Chapter 3 focuses on R-3 MgSm2GeO6, with an ML-estimated Vickers hardness of 2100 HV. Chapter 3 focuses on La₀.₇In₂.₃NbO₇, with an ML-estimated Vickers hardness of 677 HV.